{"compound": "RaMgCr₂O₈ (0001)", "space_group": "P-3m1, trigonal", "method": "ML-r²SCAN+U", "ionization energy [eV]": 5.75}
{"compound": "AgAlOSe (010)", "space_group": "Cc, monoclinic", "method": "ML-r2SCAN", "ionization energy [eV]": 5.89}
{"compound": "Ca₃Y₃ScBi₂Te₁₂ (11-20)", "space_group": "R3c, rhombohedral", "method": "ML-r2SCAN", "ionization energy [eV]": 5.15}
{"compound": "K₂Mg₃S₄ (010)", "space_group": "Ibam, orthorhombic", "method": "ML-r2SCAN", "ionization energy [eV]": 5.03}
{"compound": "AlO(OH)", "space_group": "Pnma, orthorhombic", "system": "(100) surface", "method": "ML-r²SCAN+rVV10", "ionization energy [eV]": 6.84}
{"compound": "CaPb3Se4", "space_group": "Cmmm", "system": "(201) surface", "method": "ML-r²SCAN+rVV10", "ionization energy [eV]": 4.54}
{"compound": "K₂CoSnO₄ (001)", "space_group": "I-4, tetragonal", "method": "ML-r²SCAN+U", "ionization energy [eV]": 3.02}
{"compound": "Sc3BS6", "space_group": "Cmc21", "system": "(310) surface", "method": "ML-r2SCAN", "ionization energy [eV]": 6.06}
{"compound": "Li₂Ga₂TeS₃ (021)", "space_group": "C2, monoclinic", "method": "ML-r²SCAN+rVV10", "ionization energy [eV]": 5.94}
{"compound": "Na2HfTeO6", "space_group": "P21/c", "system": "(001) surface", "method": "ML-r2SCAN", "ionization energy [eV]": 5.44}
{"compound": "NaIn₃C₃N₂ (001)", "space_group": "P1, triclinic", "method": "ML-r2SCAN", "ionization energy [eV]": 3.78}
{"compound": "Li₂Ca₃O₄ (10-17)", "space_group": "R-3m, rhombohedral", "method": "ML-r2SCAN", "ionization energy [eV]": 4.15}
{"compound": "Fe₂GeO₅ (210)", "space_group": "Pmc2₁, orthorhombic", "method": "ML-r2SCAN", "ionization energy [eV]": 6.56}
{"compound": "PbBi₄S₇ (100)", "space_group": "C2/m, monoclinic", "method": "ML-r²SCAN+rVV10", "ionization energy [eV]": 5.35}
{"compound": "Al₂Sn₃Ge₂O₁₃ (11-20)", "space_group": "P312, trigonal", "method": "ML-r2SCAN", "ionization energy [eV]": 7.57}
{"compound": "Na₂Lu₂Ag₄As₂O₁₁ (001)", "space_group": "P-1, triclinic", "method": "ML-r2SCAN", "ionization energy [eV]": 4.90}
{"compound": "MgHgZn₂S₄ (001)", "space_group": "I-42m, tetragonal", "method": "ML-r²SCAN+rVV10", "ionization energy [eV]": 6.25}
{"compound": "CBiOS2", "space_group": "P21/m", "system": "(001) surface", "method": "ML-r²SCAN+rVV10", "ionization energy [eV]": 5.81}
{"compound": "Be₃Zn₄Cd₂P₁₈ (001)", "space_group": "P2₁/m, monoclinic", "method": "ML-r2SCAN", "ionization energy [eV]": 4.85}
{"compound": "Ca₄TeSe₃ (0001)", "space_group": "R-3m, rhombohedral", "method": "ML-r²SCAN+rVV10", "ionization energy [eV]": 5.58}
{"compound": "Li₂Al₄NbTaN₈ (10-1)", "space_group": "P2₁, monoclinic", "method": "ML-r2SCAN", "ionization energy [eV]": 4.88}
{"compound": "MgBi₂O₄ (110)", "space_group": "P4₂/mbc, tetragonal", "method": "ML-r2SCAN", "ionization energy [eV]": 5.90}
{"compound": "ZnGa₂GeAs₄ (102)", "space_group": "I-42m, tetragonal", "method": "ML-r²SCAN+rVV10", "ionization energy [eV]": 5.16}
{"compound": "Li₂AgAs (001)", "space_group": "Cmme, orthorhombic", "method": "ML-r²SCAN+rVV10", "ionization energy [eV]": 3.70}
{"compound": "Rb₂Cd₅As₄ (100)", "space_group": "Cmcm, orthorhombic", "method": "ML-r²SCAN+rVV10", "ionization energy [eV]": 3.15}
{"compound": "Sr₃TaSb₃Se (001)", "space_group": "Pnma, orthorhombic", "method": "ML-r²SCAN+rVV10", "ionization energy [eV]": 4.05}
{"compound": "Y₂OS₂ (011)", "space_group": "P2₁/c, monoclinic", "method": "ML-r2SCAN", "ionization energy [eV]": 5.77}
{"compound": "Na₃Se₂S (21-30)", "space_group": "P-62m, hexagonal", "method": "ML-r²SCAN+rVV10", "ionization energy [eV]": 3.49}
{"compound": "RbSmTe4", "space_group": "P4/nbm", "system": "(102) surface", "method": "ML-r²SCAN+rVV10", "remark": "4f levels left out", "ionization energy [eV]": 4.12}
{"compound": "Ba₅(BO₃)₃Br (001)", "space_group": "C222₁, orthorhombic", "method": "ML-r2SCAN", "ionization energy [eV]": 4.15}
{"compound": "MgV2O6", "space_group": "Pbcn", "system": "(101) surface", "method": "ML-r2SCAN", "ionization energy [eV]": 7.78}
{"compound": "BeS (111)", "space_group": "F-43m, cubic", "method": "ML-r²SCAN+rVV10", "ionization energy [eV]": 6.51}